Rough figures, taken from calculations and perturbed at random

crystal; symmetry; case; theory; remark; result
monoclinic HfO2; -; C on the O sublattice with a single Li interstitial as its nearest neighbour; approximate HSE06; C_O–Li_i(+5) may not be converged; +5/+1 charge-state transition energy above the VBM 2.79 eV
ZnSe; -; -2 state of substitutional Ni on the Zn sublattice diffusing with a Zn vacancy, zinc-blende, unpaired electrons: 2; approximate r2SCAN; -; diffusion barrier (in all three dimensions) 1.28 eV
α-quartz SiO2; P3221; As on Si's site next to interstitial O; approximate HSE06; "the host may rearrange around As_Si–O_i(-3); As_Si–O_i(-3) may not be converged"; binding energy evaluated at the conduction band's bottom -1.22 eV
litharge-type SnO; -; diffusing Pd interstitials carrying total charge 0; approximate HSE06; -; long-range migration barrier (within the (0 0 1) plane) 0.63 eV
wurtzite GaN; -; manganese at a gallium site next to oxygen in place of one nitrogen atom; approximate HSE06; -; transition level below conduction band (+2/+1) 2.91 eV
3C-SiC; -; P substituting for Si paired with the Si vacancy; approximate HSE06; "P_Si–v_Si can rearrange into a lower defect; v_Si can rearrange into a lower defect"; charge-neutral pair binding energy 1.44 eV
alpha-Al2O3; R-3c; single Cl atom replacing O in the first coordination shell of one Ca atom in place of a host Al atom; approximate HSE06; -; binding energy (positive if they attract) (Fermi level at mid-gap) 0.85 eV
monoclinic ZrO2; -; carbon on the oxygen site next to a Ta_Zr substitution; approximate HSE06; at or just beyond a band edge in HSE06; ε(-1/-2) above the valence band maximum 5.4 eV
monoclinic Ga2O3; -; S atom occupying an O site beside Hf on the Ga site; approximate HSE06; -; binding energy (positive if they attract) (Hf_Ga(+1) + S_O(0) → Hf_Ga–S_O(+1)) -0.83 eV
wurtzite AlN; -; Be on Al's site next to Hf on Al's site; approximate HSE06; -; complex binding energy for total charge 0 0.36 eV
diamond cubic Si; Fd-3m; 1NN complex of substitutional Sb on the Si site with an empty Si lattice site; approximate HSE06; -; binding energy (positive if they attract) (Sb_Si(+1) + v_Si(0) → Sb_Si–v_Si(+1)) 0.86 eV
diamond; -; single B atom replacing C next to a single O atom replacing C; approximate HSE06; -; binding energy of the complex formed via B_C(-1) + O_C(+1) → B_C–O_C(0) 3.13 eV
hafnon, HfSiO4; -; first-neighbour pair formed by substitutional Al on the Si site and substitutional Si on the Hf site; approximate HSE06; Al_Si–Si_Hf can rearrange into a lower defect; pair binding energy for a Fermi level at the conduction band's bottom -0.22 eV
Ru; P63/mmc; migration of interstitial B, hcp; approximate r2SCAN; -; rate-limiting migration barrier (along [0 0 1]) 1.72 eV
Y2O3; Ia-3; C(i)^+4, bixbyite; approximate r2SCAN; -; migration energy (in all three dimensions) 1.75 eV